Machine-learning estimates, not calculations

Within ML-r2SCAN+rVV10, Pm3̄m Ni₃Ge (110)/Fddd TiSi₂ (111) is found to have an ideal work of separation (W_sep) of 4.14 J/m^2.
Within ML-r2SCAN+rVV10, P4₂/mnm IrO₂ (110)/Fm3̄m Al (111) is found to have an ideal work of separation (W_sep) of 3.61 J/m^2.
I-43d Cu15Si4(110) on Pm-3m SmRh(110) was studied in ML-r2SCAN+rVV10, where its ideal work of separation (W_sep) equals 2.88 J/m^2.
Within ML-r2SCAN+rVV10, Ru (0001)/BaWO₄ (101) (remark: this method failed a lab check: a work of adhesion's change between two substrates) is found to have a separation work of 0.73 J/m^2.
Within ML-r2SCAN+rVV10, Im-3m Nb(110) on Pnma MoGe2(100) is found to have an ideal work of separation (W_sep) of 3.91 J/m^2.
Fm3̄m Li₂Te (111)/P3̄m1 MgO₂H₂ (0001) was studied in ML-r2SCAN+rVV10, where its ideal work of separation (W_sep) equals 0.34 J/m^2.
Within ML-r2SCAN+rVV10, Pt₃Sn (111)/YF₃ (001) (remark: this method failed a lab check: a work of adhesion's change between two substrates) is found to have a separation work of 0.63 J/m^2.
P6/mmm BaAg₅ (0001)/P4₂/ncm AuBr (001) was studied in ML-r2SCAN+rVV10 (remark: this method failed a lab check: work of separation), where its ideal work of separation (W_sep) equals 1.35 J/m^2.
P6̄m2 TaN (101̄0)/R3m GeTe (112̄0) was studied in ML-r2SCAN+rVV10 (remark: this method failed a lab check: work of separation), where its ideal work of separation (W_sep) equals 0.7 J/m^2.
Within ML-r2SCAN+rVV10, Pm3̄n Nb₃Te (111)/Cmcm BaPdS₂ (110) (remark: this method failed a lab check: work of separation) is found to have an ideal work of separation (W_sep) of 2.21 J/m^2.
P6₃/mmc Li₃As (101̄0)/P6₃mc BeO (101̄0) was studied in ML-r2SCAN+rVV10, where its ideal work of separation (W_sep) equals 0.71 J/m^2.
Pd (111)/MoO₂ (010) was studied in ML-r2SCAN+rVV10 (remark: this method has passed no lab check, and failed one on pairs that react), where its separation work equals 1.31 J/m^2.
Pm-3m BaSnO3(100) on P21/c NdS2(010) was studied in ML-r2SCAN+rVV10, where its ideal work of separation (W_sep) equals 1.24 J/m^2.
Within ML-r2SCAN+rVV10, P6₃/mmc Hf₂S (101̄2)/P6₃/mmc PtSn (101̄0) is found to have an ideal work of separation (W_sep) of 2.83 J/m^2.
Pm-3m ThRh3(100) on I-42m Cu2ZnSiTe4(001) was studied in ML-r2SCAN+rVV10 (remark: this method failed a lab check: work of separation), where its ideal work of separation (W_sep) equals 2.84 J/m^2.
Within ML-r2SCAN+rVV10, P2₁3 CoSi (111)/P3̄m1 ZrTe₂ (0001) is found to have an ideal work of separation (W_sep) of 1.3 J/m^2.
Within ML-r2SCAN+rVV10, P6/mmm LaGa₂ (0001)/Fm3̄m Al (111) is found to have an ideal work of separation (W_sep) of 2.12 J/m^2.
Within ML-r2SCAN+rVV10, P6₃/m Nb₃S₄ (101̄0)/P6₃/mmc AuSn (101̄0) is found to have an ideal work of separation (W_sep) of 1.39 J/m^2.
Pnma Cr₃C₂ (001)/I4₁/amd ScPO₄ (110) was studied in ML-r2SCAN+rVV10 (remark: this method failed a lab check: work of separation), where its ideal work of separation (W_sep) equals 1.15 J/m^2.
Pm3̄m PdCu₃ (110)/Cmc2₁ MoP₂ (010) was studied in ML-r2SCAN+rVV10, where its ideal work of separation (W_sep) equals 2.57 J/m^2.
Within ML-r2SCAN+rVV10, P3̄1c Ti₆O (101̄0)/Cmcm CaTi₂O₄ (010) is found to have an ideal work of separation (W_sep) of 2.8 J/m^2.
P6₃/mmc ScTe (101̄0)/R3̄m GaGeTe (0001) was studied in ML-r2SCAN+rVV10 (remark: this method failed a lab check: work of separation), where its ideal work of separation (W_sep) equals 0.19 J/m^2.
Within ML-r2SCAN+rVV10, Fd3̄m HfW₂ (100)/P2₁3 PdGa (100) is found to have an ideal work of separation (W_sep) of 3.73 J/m^2.
Within ML-r2SCAN+rVV10, P63/mmc Mg(10-11) on I4/mmm TiAl3(101) is found to have an ideal work of separation (W_sep) of 2.1 J/m^2.
Ta (110)/Y₂Si₂O₇ (110) was studied in ML-r2SCAN+rVV10 (remark: this method failed a lab check: a work of adhesion's change between two substrates), where its separation work equals 1.64 J/m^2.
Within ML-r2SCAN+rVV10, I4/mcm Mo5Si3(100) on Fm-3m RbBr(100) (remark: this method failed a lab check: work of separation) is found to have an ideal work of separation (W_sep) of 0.62 J/m^2.
Within ML-r2SCAN+rVV10, CuPd (110)/NiGe (011) (remark: this method has passed no lab check, and failed one on pairs that react) is found to have a separation work of 3.06 J/m^2.
P6₃/mmc Zr₂InN (0001)/F4̄3m GaP (100) was studied in ML-r2SCAN+rVV10 (remark: this method failed a lab check: work of separation), where its ideal work of separation (W_sep) equals 3.15 J/m^2.
Within ML-r2SCAN+rVV10, Zn (0001)/IrO₂ (100) (remark: this method has passed no lab check, and failed one on pairs that react) is found to have a separation work of 2.51 J/m^2.
R3̄m KSmS₂ (101̄4)/I4̄2d CuBSe₂ (101) was studied in ML-r2SCAN+rVV10, where its ideal work of separation (W_sep) equals 0.66 J/m^2.
Pt (111)/ZrSiO₄ (100) was studied in ML-r2SCAN+rVV10 (remark: this method failed a lab check: a work of adhesion's change between two substrates), where its separation work equals 0.99 J/m^2.
Pm3̄m HfRu (100)/P4₂/mnm MgF₂ (100) was studied in ML-r2SCAN+rVV10 (remark: this method failed a lab check: work of separation), where its ideal work of separation (W_sep) equals 1.04 J/m^2.